Estimated by a model fitted to DFT

* α-Al2O3, As on O's site next to Li on Al's site: ML-estimated HSE06 pair binding energy at total charge +4 5.42 eV
* GaN in P63mc, interstitial Au carrying total charge -1, wurtzite: ML-predicted r2SCAN diffusion barrier 1.15 eV
* monoclinic HfO2, F at a site normally held by O with Be occupying one Hf site as its nearest neighbour: ML-predicted HSE06 (remark: shallow levels aren't counted) thermodynamic charge transition level (+2/+1) from the valence band 0.44 eV
* wurtzite AlN, interstitial Fe paired with a N atom at an interstitial site: ML-estimated HSE06 complex binding energy for total charge +3 -0.19 eV
* Si, Nb on interstitial sites carrying total charge +2, diamond-cubic: ML-predicted r2SCAN migration barrier 2.09 eV
* ZrO2 in P42/nmc, +2 state of the interstitial Ag atom, tetragonal: estimated r2SCAN migration barrier 1.58 eV
* zinc-blende SiC, Be at a site normally held by C immediately neighbouring the O_C substitutional defect: estimated HSE06 complex binding energy, Be_C(-2) + O_C(+2) → Be_C–O_C(0) 2.28 eV
* C in Fd-3m, interstitial H paired with interstitial Cu at nearest-neighbour distance: ML-predicted HSE06 binding energy of the complex formed via Cu_i(0) + H_i(-1) → Cu_i–H_i(-1) 1.16 eV
* HfZrO4 in Pc, Ca on the Hf sublattice adjacent to C occupying one O site, an ordered alloy: ML-HSE06 (remark: shallow levels aren't counted) +2/0 thermodynamic level (from VBM) 3.25 eV
* cubic BN, Pd in interstitial configuration with charge 0: ML-r2SCAN migration barrier 1.07 eV
* Y2O3, interstitial P atoms in the +5 charge state, bixbyite: ML-predicted r2SCAN diffusion barrier 2.88 eV
* rutile TiO2 in P42/mnm, substitutional fluorine on the oxygen sublattice next to an oxygen atom at an interstitial site: estimated HSE06 (remark: shallow levels aren't counted) thermodynamic charge transition level (-1/-2) from the valence band 3.14 eV